# Estimates from a network trained on simulations for possibly hypothetical materials (not first-principles results)

With ML-r2SCAN+rVV10 with HSE06 band edges, we obtain for the tetragonal CaO2 (001)/orthorhombic SrH2 (011) heterojunction a conduction band offset (CaO2 relative to SrH2) of -0.02 eV.
Calculations on hexagonal Mg4Sc2O7 (space group P63/mmc) with ML-DFT (r2SCAN) yield a Young's modulus (Y) of 181 GPa.
Calculations on the wurtz-kesterite Ag2ZnSiS4 (010)/cubic C (100) heterojunction with ML-r2SCAN+rVV10 with HSE06 band edges yield a conduction band offset (Ag2ZnSiS4 relative to C) of -2.55 eV.
With ML-DFT (r2SCAN), we obtain for tetragonal Sr2CuGa3Si4 (space group P-4m2) a R at λ = 650 nm of 53.2 %.
Calculations on hexagonal Cd4In2O7 (space group P63/mmc) with ML-DFT (r2SCAN) yield an estimated logarithmic volume derivative of the minimum direct bandgap of -1.45 eV.
With ML-DFT (r2SCAN), we obtain for BaNb10SiO19 (space group P63) a stiffness matrix element C12 of 113 GPa.
With ML-DFT (r2SCAN), we obtain for triclinic Sr4ZnIn5Co3Pt3 (space group P-1) a plasmonic quality factor −ε_1/ε_2 at 633 nm of 0.28.
With ML-DFT (r2SCAN), we obtain for Ca2Hf7O16 (space group R-3) (at 300 K) a κ_L,c of 4.7 W m-1 K-1.
With ML-DFT (r2SCAN), we obtain for orthorhombic Zn5In8Ir3Pt2Rh6 (space group Pmma) an imaginary dielectric function ε_2 (interband only) at 5 eV of 8.47.
With ML-DFT (r2SCAN), we obtain for Mg2Ti3Si2Ge2 (space group P21/c) a square root of the mean-square Fermi velocity of 2.84 ×10⁵ m/s.
With ML-r2SCAN+rVV10, we obtain for amorphous Si:H (32 at.% Si and 68 at.% H, 1.991 g/cc) (remark: a learned potential made the glass) an average distance between bonded atoms of 2.077 Å.
With ML-r2SCAN+rVV10 with HSE06 band edges, we obtain for the fcc Al (111)/trigonal SrSb2O6 (11-20) interface (remark: this method failed a lab check) a hole barrier height of 4.44 eV.
Calculations on orthorhombic ErCu3O2(SeO3)2Br (space group Pmmn) with ML-r2SCAN shifted to the HSE06 gap (remark: 4f levels left out) yield an estimated energy difference ΔE (absorption onset minus band gap) of 0.203 eV.
Calculations on monoclinic Ru3Ge2 (space group P21) with ML-DFT (r2SCAN) yield an imaginary part of the dielectric constant at a wavelength of 633 nm of 27.2.
With ML-DFT (r2SCAN), we obtain for tetragonal TaMnRh6 (space group P4/mmm) a stiffness matrix element C11 of 425 GPa.
Calculations on orthorhombic Ni5RuRh6 (space group Cmmm) with ML-DFT (r2SCAN) yield a V/N of 12.5 Å3/atom.
Calculations on hexagonal YCr6Ge6 (space group P6/mmm) with ML-DFT (r2SCAN) yield a Pugh's ratio B/G of 1.171.
With ML-DFT (r2SCAN), we obtain for cubic Mn3Ag43Sn3MoAu18 (space group F-43m) a T_D of 200 K.
Calculations on monoclinic ScAgTe4Pd2 (space group C2/m) with ML-r2SCAN+rVV10 yield a DOS at E_F of 0.398 per eV per atom.
With ML-r2SCAN+rVV10 and r2SCAN, we obtain for tetragonal BiGaI4 (space group I-4) a maximum shear piezoelectric coefficient d of 30.4 pC/N.
Calculations on tetragonal Zr2IrSe3Si4 (space group P-4m2) with ML-DFT (r2SCAN) yield an imaginary dielectric function ε_2 (interband only) at 5 eV of 11.5.
Calculations on orthorhombic RaKCl3 (space group Cmcm) with ML-r2SCAN+rVV10 shifted to the HSE06 gap yield a 589 nm absorption coefficient due to k-conserving transitions of 0.0 per μm.
With ML-r2SCAN+rVV10 shifted to the HSE06 gap, we obtain for cubic Cs2MgPuBr6 (space group Fm-3m) a long-wavelength refractive index of 1.98.
With ML-DFT (r2SCAN), we obtain for hexagonal MgPdGa (space group P-62m) a B of 96 GPa.